# Properties predicted by machine learning

formula	space group	theory	estimated energy difference ΔE (absorption onset minus band gap) [eV]
PuO₄C	P6₃/mmc, #194	ML-r2SCAN shifted to the HSE06 gap	0.179
(C₆H₁₈N₂)Br₂	P1̄, #2	ML-r2SCAN+rVV10 shifted to the HSE06 gap	0.098
Li₃SbS₃ (lithium thioantimonite)	R3c, #161	ML-r2SCAN shifted to the HSE06 gap	0.236
Cs3LaSb2O6	P-3m1	ML-r2SCAN shifted to the HSE06 gap	0.156
KNH2SO3	Pbca	ML-r2SCAN shifted to the HSE06 gap	1.036
Ba₂NiAs₂O₈	R3̄m, #166	ML-r2SCAN shifted to the HSE06 gap	0.179
NbCaLi₂F₈	I4̄, #82	ML-r2SCAN shifted to the HSE06 gap	1.052
TaZn₂Sr₃O₉	C2, #5	ML-r2SCAN+U shifted to the HSE06 gap	0.105
W₂CrAlO₈	P2/c, #13	ML-r2SCAN+U shifted to the HSE06 gap	0.118
Be₂BaTl₂F₈	R3̄m, #166	ML-r2SCAN+rVV10 shifted to the HSE06 gap	0.085
Bi₂CaBa₃O₉	P3̄m1, #164	ML-r2SCAN shifted to the HSE06 gap	0.483
Ag6Mo2O7BrF3	P3m1	ML-r2SCAN shifted to the HSE06 gap	0.569